Rough figures, taken from calculations and perturbed at random.

With approximate HSE06, the pair binding energy for neutral pair from neutral constituents (energy released on pairing) for the La–La complex (La_Hf–La_Hf) in o-hafnium oxide (Pca2_1) is about 0.39 eV.
The 3D migration energy barrier E_m that approximate HSE06 assigns to vacancy-assisted diffusion of substitutional Cu on Cd sites in cadmium telluride (-2 charge state, unpaired electrons: 1) is about 1.8 eV.
The table lists the approximate r²SCAN W_sep (unrelaxed) for Os3Ta on top of ZrO2 (remark: a learned potential made the glass) as 3.33 J/m².
For the Ti–Si complex (Ti_Zr–Si_Zr) in monoclinic zirconia, approximate r²SCAN gives the (0/−) defect level above the top of the valence band as about 3.26 eV.
Approximate PBE0 | the Si–Ge complex (Si_Zr–Ge_Zr) in monoclinic zirconia | pair binding energy for Ge_Zr^{×} + Si_Zr^{•} ⇌ (Ge_Zr–Si_Zr)^{•} (energy released on pairing) | about 0.37 eV
Modelling the H–Y complex (H_i–Y_Ge) in alpha-quartz germanium dioxide (P3_121) (remark: the host may rearrange around Y_Ge–H_i(-2); at or just beyond a band edge in HSE06) with approximate r²SCAN, one finds that the (0/2−) defect level above the top of the valence band is 4.44 eV.
